Estimates, from a fitted model

Columns: ML-estimated band gap [eV]; ML-estimated rigidity modulus [gigapascals]; ML-estimated formation enthalpy [eV/atom]
Cs₂HgSbHS₄, 2.57 7.7 -0.73
K3Bi2I3O12 [C2/c], 3.25 17 -1.1
PrZr2NaO6, 5.04 80 -3.5
NaIn3Te0.75S4.25, 2.33 18 -0.8
Li₂Ni₂Se₃O₁₂, 3.92 39 -1.2
Y2Si0.85Sn0.15CO7, 5.71 60 -3.1
SnHg₄Se₆, 0.84 15 -0.29
Cu2Sr0.8Si0.2S3, 1.80 27 -0.9
Cs2Zn2.85Cd0.15Se4, 3.03 14 -1.1
Si₃N₂.₈P₁.₂, 3.49 100 -1.0
K₆Fe₂Co₂Si₉S₂₆, 2.32 14 -1.0
Li₂In₂GeO₆, 4.15 49 -2.0
KAs₃PbS₆, 1.96 12 -0.44
Cs₃NaHoAsF₁₂, 7.11 11 -3.2
CsGdO₂, 4.41 39 -2.9
HfS₁.₂₅Se₀.₇₅, 1.65 26 -1.7
AgNdTe₂, 1.17 22 -1.1
BiOI₀.₁₆Br₀.₈₄, 2.15 22 -1.1
Na₂CdSe₂, 2.33 15 -1.0
La₃Sc₃Pb₁₁S₂₀, 1.15 31 -1.2
Ba₃Ta₅S₁₄N, 1.34 26 -1.5
GaN0.61As0.39, 1.41 75 -0.44
SnSeO₄, 4.38 19 -1.4
In₅Te₅Br, 0.95 14 -0.46
MgAlInSe₄, 2.82 17 -1.0
PAgN2, 3.47 80 -0.23
Cs₃LiWO₅, 4.28 14 -2.2
Cs₂ZnSi₃Te₈, 1.71 9 -0.55
Al₂ZnHg₄Te₈, 1.08 16 -0.37
LaO₂, 4.47 61 -3.3
Cs1.99Rb0.01O, 1.63 6.2 -1.2
Mo₂H₇Se, 2.34 22 -0.04